Estimates for ideal, clean interfaces

TiB(210) [Pnma]/ThNi2(10-10) [P6/mmm] junction
functional: ML-predicted r2SCAN+rVV10
work per unit area to separate the interface into two free surfaces: 4.6 J m-2

ZrSi(001) [Cmcm]/Ta2C(01-11) [P-3m1] junction
functional: ML-predicted r2SCAN+rVV10
work per unit area to separate the interface into two free surfaces: 3.2 J m-2

Sr3GeO(001) [Pnma]/Cs2O(0001) [R-3m] junction
functional: ML-predicted r2SCAN+rVV10
work per unit area to separate the interface into two free surfaces: 0.4 J m-2

Fd-3m HfW2(111) on P4/mmm NbRu(101)
functional: ML-predicted r2SCAN+rVV10
work per unit area to separate the interface into two free surfaces: 5.3 J m-2

I-42d CuInTe2(110) on P42/mnm GeO2(110)
functional: ML-predicted r2SCAN+rVV10
work per unit area to separate the interface into two free surfaces: 0.8 J m-2

HfMo2(100) [Fd-3m]/Hf(0001) [P6_3/mmc] junction
functional: ML-predicted r2SCAN+rVV10
work per unit area to separate the interface into two free surfaces: 4.3 J m-2

Pm-3m ErMg(100) on P63/mmc Re(10-10)
functional: ML-predicted r2SCAN+rVV10
work per unit area to separate the interface into two free surfaces: 3.6 J m-2

Zr(0001) [P6_3/mmc]/BaZnF4(010) [Cmc2_1] junction
functional: ML-predicted r2SCAN+rVV10
remark: this method failed a lab check: work of separation
work per unit area to separate the interface into two free surfaces: 1 J m-2

Cmcm CaTi2O4(021) on I4/mmm Ca4P2O(110)
functional: ML-predicted r2SCAN+rVV10
remark: this method failed a lab check: work of separation
work per unit area to separate the interface into two free surfaces: 1.6 J m-2

P-6m2 LiPd(10-10) on Pnma Ca2Si(100)
functional: ML-predicted r2SCAN+rVV10
remark: this method failed a lab check: work of separation
work per unit area to separate the interface into two free surfaces: 1.9 J m-2

Cmc21 Y3GaO6(110) on R3m GeTe(11-20)
functional: ML-predicted r2SCAN+rVV10
work per unit area to separate the interface into two free surfaces: 0.6 J m-2

LuPd(111) [Pm-3m]/Tm(0001) [P6_3/mmc] junction
functional: ML-predicted r2SCAN+rVV10
work per unit area to separate the interface into two free surfaces: 2.9 J m-2

Ti-terminated Ti2SnC(0001) with a Ru(0001) overlayer
functional: ML-predicted r2SCAN+rVV10
remark: this method has passed no lab check, and failed one on pairs that react
reversible work per unit area to separate the interface into two free surfaces: 5.6 J m-2

YRh2(100) [Fd-3m]/Cu3Al(001) [Pmmn] junction
functional: ML-predicted r2SCAN+rVV10
work per unit area to separate the interface into two free surfaces: 3.2 J m-2

LaRh(010) [Cmcm]/HgCdTe2(001) [P-4m2] [zincblende (100)] junction
functional: ML-predicted r2SCAN+rVV10
remark: this method failed a lab check: work of separation
work per unit area to separate the interface into two free surfaces: 1.6 J m-2

ZrH2(112) [I4/mmm]/BaNiO3(11-20) [P6_3/mmc] junction
functional: ML-predicted r2SCAN+rVV10
remark: this method failed a lab check: work of separation
work per unit area to separate the interface into two free surfaces: 2.6 J m-2